Task: estimate the ML-r²SCAN with HSE06 band edges result for TiZn3/O-terminated diamond(110) (remark: this method failed a lab check).
Answer: electron barrier 3.25 eV

Task: estimate the ML-r²SCAN with HSE06 band edges result for Hf2Ga3/3C-SiC(110) (remark: this method failed a lab check).
Answer: electron barrier 0.56 eV

Q: What does ML-r²SCAN with HSE06 band edges give for Pt7Cu on AlGaN2(000-1) (remark: this method failed a lab check)?
A: The electron barrier is 2.16 eV.

Q: What does ML-r²SCAN with HSE06 band edges give for NbPt2/ZnO(0001) (remark: this method failed a lab check)?
A: The electron barrier is -0.67 eV.

Task: estimate the ML-r²SCAN with HSE06 band edges result for Nb3Ga/InGaAs2(001) (remark: this method failed a lab check).
Answer: electron barrier -0.07 eV

Task: estimate the ML-r²SCAN with HSE06 band edges result for ScCu2Ga on InAlP2(001) (remark: this method failed a lab check).
Answer: electron barrier 0.83 eV

Q: What does ML-r²SCAN with HSE06 band edges give for NiGe/β-Ga2O3(001) (remark: this method failed a lab check)?
A: The electron barrier is 0.94 eV.

Task: estimate the ML-r²SCAN with HSE06 band edges result for ZrRh3 on BP(001) (remark: this method failed a lab check).
Answer: electron barrier 1.21 eV

Q: What does ML-r²SCAN with HSE06 band edges give for Ni3B/GaAs(110) (remark: this method failed a lab check)?
A: The electron barrier is 0.58 eV.

Q: What does ML-r²SCAN with HSE06 band edges give for Pt3Si/diamond(110) (remark: this method failed a lab check)?
A: The electron barrier is 4.28 eV.

Task: estimate the ML-r²SCAN with HSE06 band edges result for Zr2Si on InGaAs2(110) (remark: this method failed a lab check).
Answer: electron barrier -0.13 eV

Q: What does ML-r²SCAN with HSE06 band edges give for LaZn/β-Ga2O3(100) (remark: this method failed a lab check)?
A: The electron barrier is 0.04 eV.

Q: What does ML-r²SCAN with HSE06 band edges give for Mg2Er/AlAs(001) (remark: this method failed a lab check; 4f levels left out)?
A: The electron barrier is 0.47 eV.

Q: What does ML-r²SCAN with HSE06 band edges give for PtTe2/GaP(100) (remark: this method failed a lab check)?
A: The electron barrier is 1.29 eV.

Task: estimate the ML-r²SCAN with HSE06 band edges result for Hf4CuSi4/ZnTe(001) (remark: this method failed a lab check).
Answer: electron barrier 1.23 eV

Q: What does ML-r²SCAN with HSE06 band edges give for Pd5B2/β-Ga2O3(100) (remark: this method failed a lab check)?
A: The electron barrier is 0.57 eV.

Q: What does ML-r²SCAN with HSE06 band edges give for TaB2/Si(100), with segregated C (remark: this method failed a lab check)?
A: The electron barrier is 0.44 eV.

Task: estimate the ML-r²SCAN with HSE06 band edges result for YSi/H-terminated diamond(100) (remark: this method failed a lab check).
Answer: electron barrier 3.61 eV

Q: What does ML-r²SCAN with HSE06 band edges give for PtTe2/BeTe(001) (remark: this method failed a lab check)?
A: The electron barrier is 2.13 eV.

Task: estimate the ML-r²SCAN with HSE06 band edges result for LaIr5/3C-SiC(100) (remark: this method failed a lab check).
Answer: electron barrier 0.52 eV

Q: What does ML-r²SCAN with HSE06 band edges give for V3Pd on 3C-SiC(001) (remark: this method failed a lab check)?
A: The electron barrier is 0.34 eV.

Q: What does ML-r²SCAN with HSE06 band edges give for Mo8P5/GaN(0001) (remark: this method failed a lab check)?
A: The electron barrier is 0.99 eV.

Task: estimate the ML-r²SCAN with HSE06 band edges result for HfOs/GaN(10-10) (remark: this method failed a lab check).
Answer: electron barrier 0.61 eV

Task: estimate the ML-r²SCAN with HSE06 band edges result for WNi4/Ge(100) (remark: this method failed a lab check).
Answer: electron barrier 0.60 eV